Machine-learning estimates for materials that may not exist

According to ML-r2SCAN+rVV10, amorphous Al18.5Sr9.9Hf9.5Nb1.6O60.6 (remark: a learned potential made the glass) has a density ρ of 5.16 g/cm³.
At the ML-r2SCAN+rVV10 level, amorphous Ge16Si22Te62 (remark: a learned potential made the glass) shows a density ρ of 4.69 g/cm³.
According to ML-r2SCAN, amorphous FeAlB (atomic ratio Fe:Al:B = 83:6:11) (remark: a learned potential made the glass) has a density ρ of 7.18 g/cm³.
According to ML-r2SCAN+rVV10, amorphous Ge16.8Sn12In5.5O65.8 (remark: a learned potential made the glass) has a density ρ of 5.48 g/cm³.
At the ML-r2SCAN+rVV10 level, amorphous Nb63Fe25Zn12 oxide (remark: a learned potential made the glass) shows a density ρ of 4.64 g/cm³.
According to ML-r2SCAN+rVV10, amorphous Si32Ca3.9B3.6O35.1N25.4 (remark: a learned potential made the glass) has a density ρ of 2.62 g/cm³.
According to ML-r2SCAN+rVV10, amorphous Si12.1Hf9.1Zr6.8Nb4.6O67.4 (remark: a learned potential made the glass) has a density ρ of 5.07 g/cm³.
According to ML-r2SCAN, amorphous W82B18 (remark: a learned potential made the glass) has a density ρ of 16.65 g/cm³.
At the ML-r2SCAN+rVV10 level, amorphous Zr18W8.2La5.4O68.5 (remark: a learned potential made the glass) shows a density ρ of 5.97 g/cm³.
At the ML-r2SCAN+rVV10 level, amorphous Bi22Al18O60 (remark: a learned potential made the glass) shows a density ρ of 6.70 g/cm³.
According to ML-r2SCAN+rVV10, amorphous Ba45Zn5O50 (remark: a learned potential made the glass) has a density ρ of 5.54 g/cm³.
At the ML-r2SCAN+rVV10 level, amorphous GaTeSe (atomic ratio Ga:Te:Se = 12:32:56) (remark: a learned potential made the glass) shows a density ρ of 4.96 g/cm³.
According to ML-r2SCAN+rVV10, amorphous Al22.1Lu10.9Si5.8O61.2 (remark: a learned potential made the glass) has a density ρ of 4.93 g/cm³.
At the ML-r2SCAN+rVV10 level, amorphous Hf22.4Lu5.9Al5.2Ta1.4O65 (remark: a learned potential made the glass) shows a density ρ of 8.69 g/cm³.
According to ML-r2SCAN+rVV10, amorphous Si27.5Zr8Mg6.8O17.3N40.4 (remark: a learned potential made the glass) has a density ρ of 3.52 g/cm³.
According to ML-r2SCAN, amorphous FeCoBP (atomic ratio Fe:Co:B:P = 62:3:14:21) (remark: a learned potential made the glass) has a density ρ of 6.80 g/cm³.